Estimates for ideal, clean interfaces

Compound  Functional  Remark  Result
Fd-3m LuRh2(110) on Fd-3m Bi2Sn2O7(110)  ML-predicted r2SCAN+rVV10  this method failed a lab check: work of separation  interface separation energy 2.61 J/m²
orthorhombic La<sub>3</sub>TaO<sub>7</sub>(001) with an orthorhombic Sb<sub>2</sub>S<sub>3</sub>(100) overlayer  ML-predicted r2SCAN+rVV10  -  interface separation energy 0.6 J/m²
zinc-blende BN(110) with a tetragonal TiAl(110) overlayer  ML-predicted r2SCAN+rVV10  this method failed a lab check: work of separation  interface separation energy 1.99 J/m²
orthorhombic Sr<sub>2</sub>Sn(001) with a hexagonal Tc(0001) overlayer  ML-predicted r2SCAN+rVV10  this method failed a lab check: work of separation  interface separation energy 1.93 J/m²
Amm2 KNbO3(100) on P4/nmm SrTiN2(001)  ML-predicted r2SCAN+rVV10  -  interface separation energy 0.57 J/m²
hexagonal TaSi<sub>2</sub>(10-10) with a cubic TiIr<sub>3</sub>(110) overlayer  ML-predicted r2SCAN+rVV10  -  interface separation energy 5.97 J/m²
face-centered cubic Al(110) with a NaCl-type PaN(111) overlayer  ML-predicted r2SCAN+rVV10  -  interface separation energy 2.76 J/m²
orthorhombic Ag<sub>2</sub>GeS<sub>3</sub>(100) with a cubic SnTe(110) overlayer  ML-predicted r2SCAN+rVV10  -  interface separation energy 0.37 J/m²
cubic SrCl<sub>2</sub>(111) with a tetragonal Ta<sub>5</sub>Si<sub>3</sub>(110) overlayer  ML-predicted r2SCAN+rVV10  this method failed a lab check: work of separation  interface separation energy 0.67 J/m²
chalcopyrite MgGeP<sub>2</sub>(100) with a tetragonal Pd<sub>4</sub>S(100) overlayer  ML-predicted r2SCAN+rVV10  this method failed a lab check: work of separation  interface separation energy 2.7 J/m²
Ga(010) on top of YAlO<sub>3</sub>(100) (orthorhombic perovskite type)  ML-predicted r2SCAN+rVV10  this method failed a lab check: a work of adhesion's change between two substrates  work of interfacial separation per unit area 0.93 J/m²
rhombohedral LiPb(10-11) with a TaN(11-20) [P-6m2] overlayer  ML-predicted r2SCAN+rVV10  -  interface separation energy 2.37 J/m²
orthorhombic PdGe(011) with a body-centered tetragonal Pa(110) overlayer  ML-predicted r2SCAN+rVV10  -  interface separation energy 3.18 J/m²
trigonal AlPO<sub>4</sub>(0001) with an orthorhombic TiGe<sub>2</sub>(010) overlayer  ML-predicted r2SCAN+rVV10  this method failed a lab check: work of separation  interface separation energy 1.27 J/m²
hexagonal Re(0001) with a D019 Ti<sub>3</sub>Al(0001) overlayer  ML-predicted r2SCAN+rVV10  -  interface separation energy 5.24 J/m²
rhombohedral CdCN<sub>2</sub>(01-12) with a triclinic HfZrO<sub>4</sub>(101) [baddeleyite (-101)] overlayer  ML-predicted r2SCAN+rVV10  -  interface separation energy 1.47 J/m²
tetragonal NbAs(103) with a hexagonal Co(10-11) overlayer  ML-predicted r2SCAN+rVV10  -  interface separation energy 2.84 J/m²
cubic TiNiSn(110) with a hexagonal AgCoO<sub>2</sub>(10-10) overlayer  ML-predicted r2SCAN+rVV10  -  interface separation energy 2.23 J/m²
cubic ZnS(110) with a cubic YMg(110) overlayer  ML-predicted r2SCAN+rVV10  this method failed a lab check: work of separation  interface separation energy 2.01 J/m²
cubic PbS(100) with a 3C-Ag(100) overlayer  ML-predicted r2SCAN+rVV10  this method failed a lab check: work of separation  interface separation energy 0.96 J/m²
CuAu-I-type MnPt(110) with a hexagonal Cr<sub>2</sub>AlC(0001) overlayer  ML-predicted r2SCAN+rVV10  -  interface separation energy 4.84 J/m²
Pt(001) on CaF2(110) (fluorite structure)  ML-predicted r2SCAN+rVV10  this method failed a lab check: a work of adhesion's change between two substrates  work of interfacial separation per unit area 0.59 J/m²
Pm-3m NdB6(111) on Pm-3m ThRh3(111)  ML-predicted r2SCAN+rVV10  -  interface separation energy 3.82 J/m²
I4/mcm Mo2B(001) on Fm-3m LiF(100)  ML-predicted r2SCAN+rVV10  this method failed a lab check: work of separation  interface separation energy 0.71 J/m²